Estimates for ideal, clean interfaces

* Pnma Sb<sub>2</sub>Se<sub>3</sub> (100) with a P6/mmm AlB<sub>2</sub> (10-11) overlayer: ML-estimated r2SCAN+rVV10 (remark: this method failed a lab check: work of separation) W<sub>sep</sub> 0.82 J/m^2